Estimates for ideal, clean interfaces

crystal & method & remark & work of separation [J/m²] \\
\hline
ScNbO4(010)/CaWO4(101) junction & surrogate r2SCAN+rVV10 & - & 0.9 \\
HfIr3(100)/MgO(100) junction & surrogate r2SCAN+rVV10 & this method failed a lab check: work of separation & 1.1 \\
YAg(111)/NiCl2(0001) junction & surrogate r2SCAN+rVV10 & this method failed a lab check: work of separation & 0.5 \\
Pm-3n Nb3Te(111) on Fm-3m Ni(100) & surrogate r2SCAN+rVV10 & - & 3.8 \\
Pa-3 PdAs2(100) on Pm-3m YAg(110) & surrogate r2SCAN+rVV10 & - & 2.6 \\
Sr4As2O(001)/monoclinic HfZrO4(001) [ferroelectric hafnia (100)] junction & surrogate r2SCAN+rVV10 & - & 1.3 \\
Ag(110)/KSmS2(0001) junction & surrogate r2SCAN+rVV10 & this method failed a lab check: work of separation & 0.3 \\
ZnGa2Te4(100)/KAuO2(010) junction & surrogate r2SCAN+rVV10 & - & 0.3 \\
Ti2AlN(10-10)/CaBr2(010) junction & surrogate r2SCAN+rVV10 & this method failed a lab check: work of separation & 0.5 \\
BaBiO3(111)/MgRh2O4(110) junction & surrogate r2SCAN+rVV10 & - & 2.3 \\
Pb(100)/Ba2NF(01-12) junction & surrogate r2SCAN+rVV10 & this method failed a lab check: work of separation & 0.6 \\
Sn(100)/rutile-structured GeO2(100) interface & surrogate r2SCAN+rVV10 & this method failed a lab check: a work of adhesion's change between two substrates & 0.4 \\